Learned estimates of DFT results for materials that may not exist (not calculations)

Ir(001) on Y2Si2O7(110) (thortveitite structure) / ML-r2SCAN+rVV10 (remark: this method failed a lab check) / contact angle 127 degrees
Fe(110) bonded to Si-terminated Mo5Si3(110) (W5Si3 type) / ML-r2SCAN+rVV10 (remark: this method failed a lab check) / contact angle 68 degrees